| formula | symmetry | case | theory | remark | result |
|---|---|---|---|---|---|
| amorphous Ge56In10S20Te14 | - | - | ML-r²SCAN+rVV10 | a learned potential made the glass | density (d) 5.00 g/cm^3 |
| Ca5Se4S | R3m | - | ML-r2SCAN meta-GGA | - | electronic contribution to the dielectric constant from r2SCAN 3.81 |
| MnSc10 intermetallic | Fd-3m | - | ML-r2SCAN meta-GGA | - | heat of formation 0.07 eV/atom |
| MgCd4O5 | P3m1 | - | ML-DD-r²SCANH with spin-orbit coupling | - | estimated energy band gap 1.71 eV |
| tantalum chromium silver sulfide (Ta4Cr5AgS12) | Fmmm | - | ML-HSE06 hybrid DFT | - | estimated energy band gap 0.00 eV |
| 1L BiOBr in contact with Cu(100) | - | - | ML-r²SCAN+rVV10 with HSE06 band edges | this method failed a lab check | Φ_Bn -0.51 eV |
| FePd4Zn intermetallic | P4/mmm | (111) facet | ML-r2SCAN meta-GGA | - | O adsorption energy (r2SCAN) 0.25 eV |
| SrAgAs | F-43m | (111) surface | ML-DFT (PBEsol) | - | surface energy σ 0.68 J m⁻² |